Rough figures, taken from calculations and perturbed at random.

[approximate PBE0] The ε(−/2−) − Ev for an oxygen divacancy in disilicon dinitride oxide (Si2N2O) (Cmc21, No. 36) is about 6.90 eV.
If approximate PBE0 is used for an yttrium-on-calcium substitution complexed with a lanthanum-on-calcium substitution in fluorite calcium fluoride (remark: the host may rearrange around La_Ca–Y_Ca(0)), the resulting ε(+/0) − Ev is about 8.23 eV.
The approximate r2SCAN number for the ε(+/0) − Ev of Cl on S's site next to Mo on W's site in 2H-WS2 (P63/mmc) is 0.09 eV.
For a native oxygen interstitial complexed with an arsenic-on-silicon substitution in alpha-quartz silica (remark: the host may rearrange around As_Si–O_i(-3); As_Si–O_i(-3) may not be converged), the ε(−/3−) − Ev expected from approximate PBE0 is about 7.24 eV.
Approximate HSE06 | antisite silicon on the hafnium sublattice complexed with antisite silicon on the hafnium sublattice in hafnon (hafnium silicate) | ε(3+/2+) − Ev | -0.06 eV
The approximate r2SCAN data give the ε(0/2−) − Ev for a germanium-on-yttrium substitution complexed with a calcium-on-yttrium substitution in C-type yttrium oxide as 3.1 eV.
The approximate PBE0 number for the ε(+/0) − Ev of a zinc-on-gallium substitution complexed with an aluminum-on-gallium substitution in β-gallium oxide (C2/m, No. 12) is about 1.64 eV.
For an oxygen-on-carbon substitution complexed with antisite carbon on the silicon sublattice in 4H-silicon carbide, we find the approximate r2SCAN ε(+/0) − Ev to be 2.23 eV.
In the approximate PBE0 description of a magnesium-on-zirconium substitution complexed with a chlorine-on-oxygen substitution in monoclinic zirconia (P21/c, No. 14) (remark: the host may rearrange around Cl_O–Mg_Zr(+1)), the ε(+/−) − Ev is about 1.9 eV.
The ε(−/2−) − Ev for a vacancy on the boron sublattice in boron nitride (BN) (F-43m, No. 216), according to approximate HSE06, is about 2.54 eV.
Based on approximate r2SCAN, the ε(2+/+) − Ev for interstitial lithium complexed with a substitutional platinum atom in diamond cubic silicon (Fd-3m, No. 227) (remark: at or just beyond a band edge in HSE06) is estimated at about -0.31 eV.
Note that the approximate HSE06 ε(2+/+) − Ev for a silicon-on-gallium substitution complexed with antisite arsenic on the gallium sublattice in zinc-blende gallium arsenide is 0.4 eV.
We consider a vacancy on the oxygen sublattice complexed with a gallium-on-hafnium substitution in ordered Hf0.5Zr0.5O2 (Pc, No. 7, chemically ordered alloy), for which the approximate r2SCAN ε(2+/+) − Ev is 0.02 eV.
